Surrogate-model predictions

| Crystal | Functional | Remark | W_sep [J/m^2] |
|---|---|---|---|
| Fm-3m Al(111) on I4/mmm MoSi2(101) | ML-predicted r2SCAN+rVV10 | - | 2.37 |
| anti-rutile-type Ti2N(101) with a K(110) overlayer | ML-predicted r2SCAN+rVV10 | this method has passed no lab check, and failed one on pairs that react | 0.78 |
| BaZnO2(01-12) [P3_121] deposited on LiZnP(110) [F-43m] | ML-predicted r2SCAN+rVV10 | - | 1.19 |
| Ag2SiS3(10-1) [P2_1/c] deposited on La2O3(0001) [P-3m1] | ML-predicted r2SCAN+rVV10 | - | 0.49 |